Crystal  Functional  Spacing [Å]
Ru(0001) on Ti-terminated Ti3SiC2(0001)  ML-r2SCAN+rVV10  2.3
Rh(111) on C-ended W2C(110) (ζ-Fe2N structure)  ML-r2SCAN+rVV10  1.8
Rh(001) on Al-terminated Nb2AlC(0001)  ML-r2SCAN+rVV10  1.9
Ag(001) on RuO2(100)  ML-r2SCAN+rVV10  1.7
Pt(111) on MoO2(100)  ML-r2SCAN+rVV10  2.0
Zn(0001) on TaC(001)  ML-r2SCAN+rVV10  2.6
Sn(100) on MgTiO3(10−14)  ML-r2SCAN+rVV10  2.2
Nb(110) on Si2N2O(110)  ML-r2SCAN+rVV10  1.9
W(110) on Li2O(111)  ML-r2SCAN+rVV10  2.7
Ti(0001) on SrSnO3(001)  ML-r2SCAN+rVV10  0.9
Bi(0001) on B-ended TaB2(0001) (aluminium diboride structure)  ML-r2SCAN+rVV10  2.6
TiAl(101) on GaN(11−20)  ML-r2SCAN+rVV10  1.7